Neural-network predictions for possibly hypothetical materials (not calculations).

With ML-DFT (r2SCAN), we obtain for IrW/a-HfO$_2$, interfacial oxygen 4.5 nm⁻² (remark: a learned potential made the glass; this method failed a lab check) a metal gate effective work function of 4.8 eV. With ML-HSE06 on a learned potential's paths, we obtain for Pb migration by the vacancy mechanism in Pb4Zr3ThO12 (I4mm) (charge: 2, path: the easiest) a diffusion energy barrier of 2.8 eV. Calculations on Ag$_3$Zn$_2$MgP$_3$S$_{12}$(11$\bar{2}$0) surface (P$\bar{6}$m2) with ML-r2SCAN+rVV10 yield a valence band maximum below the vacuum level of 5.7 eV. With ML-r2SCAN+rVV10 with HSE06 band edges, we obtain for the VSe$_2$/ML ZrS$_2$ contact (remark: this method failed a lab check) an n-type barrier height of 0.3 eV. Calculations on the KTaO$_3$/YLuO$_3$ interface on SrSnO$_3$(001) with an ML model of a dielectric-dependent hybrid + spin-orbit coupling (remark: this method failed a lab check) yield a valence band offset (first layer relative to the second layer) of -0.3 eV. Calculations on the In$_{0.3125}$Ga$_{0.6875}$As$_{0.8125}$Sb$_{0.1875}$/InAs$_{0.75}$P$_{0.25}$ interface on Al$_{0.375}$Ga$_{0.625}$Sb(001) with ML-HSE06 + spin-orbit coupling (remark: this method failed a lab check) yield a conduction band offset (second layer relative to the first layer) of 0.0 eV. Calculations on K$_2$S$_2$O$_4$·H$_2$O (C2/c) with ML-DFT (r2SCAN) yield a high-frequency relative permittivity of 2.4. Calculations on RbCs$_2$Ge$_2$Cl$_7$ (C2/m) with ML-r2SCAN+rVV10 yield a heat of formation of -1.7 eV atom⁻¹. With ML-DFT (r2SCAN), we obtain for Mg6PdGa (Pnma) a predicted energy band gap of 0.0 eV. Calculations on Ba2Mn6GeS9 (R3m) with ML-r2SCAN+rVV10 yield a static k value of 15. Calculations on the (01-18) surface of Mg3Ta2Nb2N7 (R-3m) with ML-DFT (r2SCAN) yield a meta-GGA (r2SCAN) adsorption energy for *O of -1.6 eV. With ML-DFT (r2SCAN), we obtain for Sn$_4$Se$_4$S(1 0 $\bar{1}$) surface (P2$_1$/m) a γ$_{surf}$ of 0.1 J/m2. Calculations on Li6GeO4Br2 (F-43m) with ML-DFT (r2SCAN) yield a high-frequency relative permittivity of 2.8. With ML-r2SCAN+rVV10 with HSE06 band edges, we obtain for LaCuOSe(102) (P4/nmm) on Sc$_2$S$_3$(001) (Fddd) a valence band offset (film relative to the substrate) of 0.8 eV. Calculations on Al alloyed with Cl (T = 600 K) with ML-DFT (r2SCAN) yield a segregation free energy at grain boundaries (ΔF$_{seg}$) of -1.4 eV. Calculations on CoMnSb$_2$ (P$\bar{3}$m1) with ML-DFT (r2SCAN) yield a bulk modulus K of 87 GPa. Calculations on paired Fr-on-I and I-on-Fr antisites in FrSrP$_2$RuIO$_{13}$ (P3) (charge: 0) with ML-DFT (r2SCAN) yield a swap energy ΔE$_{swap}$ for two nearby atoms of 4.8 eV. With ML-r2SCAN+rVV10, we obtain for the CrAgAs$_2$S$_6$ homobilayer (remark: this method failed a lab check) a separation work of 0.28 J/m2. With ML-r2SCAN with HSE06 band edges, we obtain for O on Te's site in Mg3TeO2 (Immm) (in the growth that favours it most) (remark: further charges may be stable) a formation energy with the Fermi level at midgap of 1.5 eV. With ML-r2SCAN+rVV10 with HSE06 band edges, we obtain for InGaN$_2$(100) (Pmc2$_1$) [wurtzite (11-20)] on Ge$_2$Sb$_2$Te$_5$(0001) (P$\bar{3}$m1) a valence band offset (film relative to the substrate) of -0.8 eV. Calculations on Zr4Zn3Fe3SnMo (Pnma) with ML-DFT (r2SCAN) yield a bulk modulus K of 123 GPa. Calculations on a selenium-on-aluminum antisite in AlZn$_2$LiSe$_4$ (I$\bar{4}$2m) with ML-r2SCAN+rVV10 with HSE06 band edges (remark: further charges may be stable) yield an ε(0/1+) − E$_v$ of 1.2 eV. Calculations on amorphous Y38Sb29Ga20Al13 oxide with ML-r2SCAN+rVV10 (remark: a learned potential made the glass) yield a mass density of 5.3 g/cm³. Calculations on Cu$_2$CeSrO$_4$ (C2/m) with ML-r2SCAN+U yield an electron effective mass m* of 27 m_e.